{"compound": "a-SiO2/a-HfO2 interface with Th–Ti oxide interlayer (cation ratio 50:50)", "method": "ML-r2SCAN", "remark": "a learned potential made the glass; this method failed a lab check; the HfO2 is largely crystalline", "threshold voltage shift [V]": -0.218}
{"compound": "SiO2/HfO2 (amorphous, oxide dipole layer with Yb/Li = 50/50, Yb + Li dose: 3.6×10¹⁴ atoms/cm²)", "method": "ML-r2SCAN", "remark": "a learned potential made the glass; this method failed a lab check; the HfO2 is largely crystalline", "threshold voltage shift [V]": -0.660}
{"compound": "a-SiO2/a-HfO2 interface with Nb–Po oxide interlayer (cation ratio 75:25)", "method": "ML-r2SCAN", "remark": "a learned potential made the glass; this method failed a lab check; the HfO2 is largely crystalline", "threshold voltage shift [V]": -0.645}
{"compound": "a-SiO2/a-HfO2 interface with Lu–Al oxide interlayer (cation ratio 75:25)", "method": "ML-r2SCAN", "remark": "a learned potential made the glass; this method failed a lab check; the HfO2 is largely crystalline", "threshold voltage shift [V]": -0.175}